# A fitted model's guesses (not first-principles results)

[ML-r²SCAN+rVV10] Cd(0001) on Ta-ended Ta2B(001) (CuAl2 structure) (remark: this method failed a lab check): work of separation = 2.74 J/m²
[ML-r²SCANh] LaIn(BO3)2 in R-3, no. 148: static dielectric constant = 13.1
[ML-HSE06 + SOC] junction between CdS and Ga0.25In0.75As, pseudomorphic on InP(001) (remark: this method failed a lab check): hole barrier from the first layer into the second = -1.42 eV
[ML-BEEF-vdW, on RPBE's structures] NiFeGeAs in R-3m, no. 166, (0001) surface plane: adsorption energy of N by BEEF-vdW = 1.05 eV
[ML-r²SCAN+rVV10] I4/mmm SrO2(001) on Pm-3m BaNbO3(100) (remark: this method failed a lab check): work of separation = 2.79 J/m²
[ML-hybrid DFT (HSE06)] Na3BCl6 in P-31c, (0001) surface, from the bulk band edges: ionization energy = 8.68 eV
[ML-r²SCAN+rVV10 with HSE06 band edges] Ni(111) on TiO2-ended BaTiO3(001) (cubic perovskite structure): electron barrier = 0.14 eV
[ML-DFT (r2SCAN)] LiZr2N3 in C2/m, no. 12, neutral N vacancy, in the nitrogen-rich limit: formation energy = 3.13 eV
[ML-DFT (r2SCAN)] NaMg2Si4As7 in Pmn21: mean lattice thermal conductivity with one isotope of each element at 300 K by the Boltzmann equation in r2SCAN = 3.3 W/(m K)
[ML-DFT (r2SCAN)] TlZnRhF6 in Imma, no. 74: electron effective mass = 2.17 electron masses
[an ML model of a dielectric-dependent hybrid + SOC] junction between Bi0.5La0.5ScO3 and KTaO3, pseudomorphic on LaScO3(001) (remark: this method failed a lab check): hole barrier from the first layer into the second = 0.75 eV
[ML-hybrid DFT (HSE06)] Ca5La2AgIr2O14 in P21/c: estimated band gap = 1.12 eV
[ML-r²SCAN+rVV10 with HSE06 band edges] Al3Sc(111) on LaAlO3(10−14) (rhombohedral perovskite structure): electron barrier = 1.11 eV
[ML-HSE06 + SOC] junction between InAs and In0.6875Al0.3125As0.5625P0.4375, pseudomorphic on GaSb(001) (remark: this method failed a lab check): hole barrier from the first layer into the second = 0.13 eV
[ML-DFT (r2SCAN)] Ga6B2Ru3Pt3W8 in P4/mmm, no. 123: plasma frequency = 3.27 eV
[ML-r²SCAN with HSE06's shift] amorphous Ti51Al45Sr4 oxynitride with 50% N (remark: a learned potential made the glass; this method failed a lab check): estimated Tauc gap = 3.23 eV
[ML-DFT (r2SCAN)] amorphous Si86B11P3 (remark: a learned potential made the glass): density = 3.79 g/cm³
[ML-hybrid DFT (HSE06)] NaY3TaCu2O9 in P3m1, no. 156: estimated band gap = 0.80 eV
[ML-hybrid DFT (HSE06)] Cd2InAsSe2 in Imm2, no. 44: formation energy = -0.59 eV per atom
[ML-DFT (r2SCAN)] fcc Ag, Ba at infinite dilution: heat of solution from its element = 1.05 eV
[ML-r²SCAN+rVV10] amorphous Zn81Sn16Ga3 oxide (remark: a learned potential made the glass): Young's modulus = 101 GPa
[ML-r²SCAN+rVV10] NbNiMo in C2/m, (001) surface: work function = 4.49 eV
[ML-r²SCAN+rVV10] PrRuCl in P-3m1, no. 164: shear modulus = 17.3 GPa
[ML-r²SCAN+U and HSE06] Cs8Fe8Si7GeO32 in P-1: static dielectric constant = 7.7